Q: What does ML-r2SCANh give for Na2SO3 (No. 147) (remark: without LO-TO splitting)?
A: The highest Γ-point phonon frequency is 1034 1/cm.

Task: estimate the ML-r²SCAN result for SrAl4NiTe2O12 (No. 2) (remark: without LO-TO splitting).
Answer: highest Γ-point phonon frequency 843 1/cm

Task: estimate the ML-r2SCAN+U result for Li2AgP4O12 (P-1) (remark: without LO-TO splitting).
Answer: highest Γ-point phonon frequency 1287 1/cm

Task: estimate the ML-r²SCAN result for BaCaGdNbO6 (No. 16) (remark: without LO-TO splitting).
Answer: highest Γ-point phonon frequency 789 1/cm

Q: What does ML-r2SCAN+rVV10 give for Sr3Al2N4 (No. 52) (remark: without LO-TO splitting)?
A: The highest Γ-point phonon frequency is 757 1/cm.

Q: What does ML-r²SCAN give for chalcopyrite BeGeAs2 (remark: without LO-TO splitting)?
A: The highest Γ-point phonon frequency is 544 1/cm.

Task: estimate the ML-r2SCAN+rVV10 result for Sn3Ge2S7 (P63) (remark: without LO-TO splitting).
Answer: highest Γ-point phonon frequency 402 1/cm

Q: What does ML-r2SCAN+rVV10 give for Y8GaGe5 (No. 82) (remark: without LO-TO splitting)?
A: The highest Γ-point phonon frequency is 211 1/cm.